1. Au5 Hg1 Pb1 Si2 Zr1 (P-42₁m): ML-r²SCAN, quasi-harmonic to first order direction-averaged linear expansion coefficient α_L(300 K) computed with the r2SCAN functional 14.4 10⁻⁶/K
2. N6 Ti4 V1 W1 (Cm): ML-r²SCAN, quasi-harmonic to first order direction-averaged linear expansion coefficient α_L(300 K) computed with the r2SCAN functional 7.0 10⁻⁶/K
3. Ga2 Si1 Tc1 (P4₂/n): ML-r²SCAN, quasi-harmonic to first order direction-averaged linear expansion coefficient α_L(300 K) computed with the r2SCAN functional 7.8 10⁻⁶/K
4. Te1 V1 (P6₃/mmc): ML-r²SCAN, quasi-harmonic to first order direction-averaged linear expansion coefficient α_L(300 K) computed with the r2SCAN functional 11.5 10⁻⁶/K
5. Hf2V2NiWO13 (Cmcm): ML-r²SCAN+U average linear thermal expansion coefficient at 300 K 2.9 10⁻⁶/K
6. Fe6 Nb3 Ni2 Ti1 V6 (I-42m): ML-r²SCAN, quasi-harmonic to first order direction-averaged linear expansion coefficient α_L(300 K) computed with the r2SCAN functional 7.8 10⁻⁶/K
7. Al2TaO5 (P1): ML-r²SCAN, quasi-harmonic to first order direction-averaged linear expansion coefficient α_L(300 K) computed with the r2SCAN functional 4.6 10⁻⁶/K
8. La3 S4 (I-43d): ML-r²SCAN+rVV10 average linear thermal expansion coefficient at 300 K 15.8 10⁻⁶/K
9. B6 O12 S1 Zn4 (I-43m): ML-r2SCAN meta-GGA average linear thermal expansion coefficient at 300 K 3.4 10⁻⁶/K
10. KMgVP2O9 (Pmn21): ML-r2SCAN meta-GGA average linear thermal expansion coefficient at 300 K 13.8 10⁻⁶/K
11. Al1 Mn2 (I4/mmm): ML-r2SCAN meta-GGA average linear thermal expansion coefficient at 300 K 14.7 10⁻⁶/K
12. K1 Mg1 O6 Sc1 W1 (P2₁): ML-r²SCAN, quasi-harmonic to first order direction-averaged linear expansion coefficient α_L(300 K) computed with the r2SCAN functional 10.9 10⁻⁶/K
13. C4 Cr4 La1 (I4/m): ML-r²SCAN, quasi-harmonic to first order direction-averaged linear expansion coefficient α_L(300 K) computed with the r2SCAN functional 6.1 10⁻⁶/K
14. Be1 Ge1 Sr1 (P6₃/mmc): ML-r²SCAN, quasi-harmonic to first order direction-averaged linear expansion coefficient α_L(300 K) computed with the r2SCAN functional 12.3 10⁻⁶/K
15. Al1 O3 Sb1 (Pnma): ML-r²SCAN, quasi-harmonic to first order direction-averaged linear expansion coefficient α_L(300 K) computed with the r2SCAN functional 9.6 10⁻⁶/K
16. ZnCd2CuO4 (P3): ML-r2SCAN meta-GGA average linear thermal expansion coefficient at 300 K 5.6 10⁻⁶/K